Within ML-r2SCAN+U, with HSE06's ε∞, GaMoO₄ [C2/m] is found to have a static dielectric constant of 25.1.
Within ML-r2SCAN, the a-HfO₂/largely disordered CaZr interface, with 7 interfacial O atoms per nm² (remark: a learned potential made the glass) is found to have a unrelaxed work of separation of 3.35 J/m².
monoclinic HfO₂(111) on top of Sr₃Ti₂O₇(001) was studied in ML-r2SCAN+rVV10 (remark: this method failed a lab check), where its work of separation equals 1.12 J/m².
Al₇FO₁₆Sr₆ [I4̄2d] was studied in ML-r2SCAN and HSE06, where its static dielectric constant equals 9.2.
The (001) surface of AsCr₂N [Pmmn] was studied in ML-r2SCAN, where its surface energy equals 1.19 J/m².
The (100) surface of NaY3S4 [Pm-3m] was studied in ML-r2SCAN, where its surface energy equals 0.62 J/m².
A Sn atom occupying a Sc lattice site (SnSc) in O₂SSc₂ [P6₃/mmc] (growth conditions most conducive to defect formation) was studied in ML-r2SCAN with HSE06 band edges (remark: further charges may be stable), where its formation energy with Fermi level in mid gap equals 1.35 eV.
Within ML-r2SCAN+rVV10, Si₃Ge(112) [diamond structure (110)] on top of CuGaS₂(101) (remark: this method failed a lab check) is found to have a work of separation of 1.48 J/m².
the single-layer BiOCl/Sb(0001) interface was studied in ML-r2SCAN+rVV10 with HSE06 band edges (remark: this method failed a lab check), where its electron barrier equals -0.04 eV.
KAl2SnBi3 [P-1] (at 300 K) was studied in ML-r2SCAN, where its isotopically pure lattice thermal conductivity equals 0.81 W/(m K).
C₂₄H₃₄O₂S₂ [P1̄] was studied in ML-r2SCAN, where its electronic permittivity equals 2.81.
Within ML-r2SCAN+rVV10, BrFO₄UY₂ [P2₁2₁2₁] is found to have a bulk modulus of 93 GPa.
Si0.75Ge0.25/Si0.375Ge0.625 on GaAs(001) was studied in ML-HSE06 + spin-orbit coupling (remark: this method failed a lab check), where its hole barrier from the first layer into the second equals -0.20 eV.
The (10-1) surface of La3PtSi3 [Cm] was studied in ML-r2SCAN, where its surface energy equals 0.96 J/m².
Cu₂O₇W₂ [Fdd2] was studied in ML-r2SCAN+U, where its hole mass equals 5.0 m_e.
Within ML-r2SCAN, Ba3Sc2Sb4 [R3] is found to have a static dielectric constant of 18.1.
Within ML-r2SCAN+rVV10, amorphous Ge80Zn15Si5 oxide (remark: a learned potential made the glass) is found to have a formation energy of -1.75 eV/atom.
Within ML-r2SCAN, the (321) surface of Mg₃Na₂Pb₂ [Ibam] is found to have a work function of 3.27 eV.
Within ML-r2SCAN+rVV10, Fr6SbO5Cl [I4mm] is found to have a hole mass of 3.5 m_e.
C₈H₁₂CuN₆O₆ [P1̄] was studied in ML-HSE06, where its predicted band gap equals 3.89 eV.
AgGa₂Lu [Cmcm] was studied in ML-r2SCAN, where its formation energy equals -0.44 eV per atom.
Within ML-r2SCAN, amorphous Co52B21Nb27 (remark: a learned potential made the glass; the modulus is about 15% above a fully relaxed glass's) is found to have a Young's modulus of 187 GPa.
O₅Sb₂ [P2₁/c] was studied in ML-r2SCAN+rVV10, where its formation energy equals -1.48 eV per atom.
A F atom occupying an O lattice site (FO) in Li₇NbO₆ [P1] was studied in ML-r2SCAN with HSE06 band edges (remark: further charges may be stable), where its transition level above valence band (+1/0) equals 4.37 eV.
Ni8Sn3 [C2/m] was studied in ML-r2SCAN, where its plasma frequency equals 3.88 eV.
GeLa₂ [C2/m] was studied in ML-r2SCAN, where its predicted band gap equals 0.00 eV.
NaLuS₂(101̄4) on a KMgF₃(100) substrate was studied in ML-r2SCAN+rVV10 with HSE06 band edges, where its valence offset (film less substrate) equals 4.76 eV.
Interstitial Li in Mg2CdV2O8 [Cmce] was studied in ML-r2SCAN with HSE06 band edges (remark: further charges may be stable), where its transition level above valence band (+1/0) equals 3.55 eV.
Within ML-r2SCAN+rVV10 with HSE06 band edges, the single-layer WSSe (S side down)/Ag(110) interface (remark: this method failed a lab check) is found to have an electron barrier of 0.29 eV.
Within ML-r2SCAN, the (001) surface of Sn2Si3 [Fddd] is found to have a surface energy of 0.72 J/m².
Within ML-r2SCAN+rVV10, the (01-13) surface of ScZnPS [P3m1] is found to have a surface energy of 0.88 J/m².
Within ML-r2SCAN, HgZn3S4 [P-43m] (at 300 K) is found to have an isotopically pure lattice thermal conductivity of 4.9 W/(m K).